formula	symmetry	method	result
AgInSeS	Aem2	ML-DFT-HSE06	ε_∞ 6.30
Tb₂RhGa₄Ge₂	I4/mmm	ML-DFT-r2SCAN	G 49 GPa